Machine-learning estimates for materials that may not exist (not calculations):

Q: What does ML-r2SCAN+rVV10 give for ZrSe3(101) on a hexagonal CdS(10-10) substrate?
A: The interface dipole is -0.26 eV.

Task: estimate the ML-r2SCAN+rVV10 result for hexagonal Co(0001) on a LiNbO2(0001) substrate.
Answer: interface dipole 3.33 eV